ML-r2SCAN predicts that Ta4PtTc (P4/mmm) has an estimated SOC-corrected band gap of 0.00 eV.
ML-r2SCAN gives Sc2Y4InZn (P-3m1) a solar energy absorption of an opaque layer of 46.2 %.
ML-r2SCAN predicts that ScPuO (P-1) has an atomic volume of 18.0 Å³/atom.
ML-r²SCAN+U gives the (10-11) surface of TiGeO3 (R-3) a mean of the two principal surface stresses (tension positive) of -0.06 N/m.